Learned estimates of DFT results for real and hypothetical materials (not first-principles results)

With ML-r2SCAN, we obtain for Y4Cu5As2C2S9 in P4/mmm a free-carrier plasma frequency of 2.59 eV.

With ML-r2SCAN, we obtain for ScTiGeRh in P4/m a free-carrier plasma frequency of 2.50 eV.

Calculations on tetragonal Sr4Mg7ZnAu9 in I-4m2, tetragonal with ML-r2SCAN yield a free-carrier plasma frequency of 4.22 eV.

Calculations on hexagonal Cu5Sn9As6P in P63/mcm, hexagonal with ML-r2SCAN, from the Fermi surface yield an average unscreened plasma frequency of 2.77 eV.

With ML-r2SCAN, we obtain for triclinic Sr3Ca4Ga5Cu5 in P-1, triclinic a free-carrier plasma frequency of 2.72 eV.

With ML-r2SCAN, we obtain for hexagonal EuCo2Ni9 in P6/mmm, hexagonal a free-carrier plasma frequency of 3.98 eV.

Calculations on tetragonal Ag4ZnIn4 in I4/mmm, tetragonal with ML-r2SCAN yield a free-carrier plasma frequency of 7.61 eV.

Calculations on Sr2Ag3NiSn4 in P-4m2 with ML-r2SCAN yield a free-carrier plasma frequency of 5.02 eV.

With ML-r2SCAN, from the Fermi surface, we obtain for hexagonal HfBeGe in P63/mmc, hexagonal an average unscreened plasma frequency of 2.73 eV.

With ML-r2SCAN, we obtain for triclinic Zr4Au3Al2 in P-1, triclinic a free-carrier plasma frequency of 2.69 eV.

With ML-r2SCAN, we obtain for orthorhombic Zn3CoRuRh9 in Pmmn, orthorhombic a free-carrier plasma frequency of 3.25 eV.

With ML-r2SCAN, we obtain for tetragonal Ca3Zn2In in P4/mmm, tetragonal a free-carrier plasma frequency of 5.67 eV.

Calculations on Sc2Ta17C2 in C2/m with ML-r2SCAN yield a free-carrier plasma frequency of 3.21 eV.

With ML-r2SCAN, we obtain for tetragonal Nb2MnCo9 in P4/mmm, tetragonal a free-carrier plasma frequency of 3.37 eV.

With ML-r2SCAN, we obtain for Sr5In in C2/m a free-carrier plasma frequency of 2.09 eV.

Calculations on tetragonal Ni14GaAu in P4/mmm, tetragonal with ML-r2SCAN yield a free-carrier plasma frequency of 5.19 eV.